Surrogate-model predictions

With ML-estimated r2SCAN+rVV10, we obtain for the TiSe(10-10)/K2S(111) interface (remark: this method failed a lab check: work of separation) a work of separation of 0.22 J/m².
With ML-estimated r2SCAN+rVV10, we obtain for the WN(10-10)/BaAgP(10-10) interface (remark: this method failed a lab check: work of separation) a work of separation of 0.66 J/m².
With ML-estimated r2SCAN+rVV10, we obtain for Tl(0001) on In2O3(110) (bixbyite structure) (remark: this method failed a lab check: a work of adhesion's change between two substrates) a work of separation of 1.01 J/m².
Calculations on R-3m CdCN2(01-12) on Pnma GdAlO3(100) with ML-estimated r2SCAN+rVV10 yield a work of separation of 1.62 J/m².
With ML-estimated r2SCAN+rVV10, we obtain for the HoTl(100)/monoclinic Al2O3(100) interface (remark: this method failed a lab check: work of separation) a work of separation of 1.18 J/m².
Calculations on the Ir3Si4(100)/Pb(100) interface with ML-estimated r2SCAN+rVV10 yield a work of separation of 1.71 J/m².
With ML-estimated r2SCAN+rVV10, we obtain for Pm-3m SrTl(110) on P-3m1 Ba5Ta4O15(0001) (remark: this method failed a lab check: work of separation) a work of separation of 0.73 J/m².
Calculations on the YP(100)/SrMg2N2(10-11) interface with ML-estimated r2SCAN+rVV10 (remark: this method failed a lab check: work of separation) yield a work of separation of 0.71 J/m².
With ML-estimated r2SCAN+rVV10, we obtain for the ZrSi2(010)/ZnGa2Se4(100) interface (remark: this method failed a lab check: work of separation) a work of separation of 1.36 J/m².
Calculations on Fm-3m Pt(110) on Fmmm Cs2P3(001) with ML-estimated r2SCAN+rVV10 (remark: this method failed a lab check: work of separation) yield a work of separation of 0.67 J/m².
With ML-estimated r2SCAN+rVV10, we obtain for Pnma PtSi(011) on R-3m Y2C(10-14) a work of separation of 2.69 J/m².
With ML-estimated r2SCAN+rVV10, we obtain for I4/mcm V5Si3(110) on P-31m Ta2N(0001) a work of separation of 5.15 J/m².